Surrogate-model predictions

ML-HSE06 run on monoclinic HfO2 in P21/c, Nb on Hf's site next to Zr on Hf's site (remark: shallow levels aren't counted) finished: charge-state transition level (+/0) referenced to the VBM = 3.75 eV
surrogate HSE06 run on 4H-SiC, complex formed by Mg substituting for Si and B substituting for C finished: pairing energy for E_F at the VBM (isolated defects minus complex) = 1.53 eV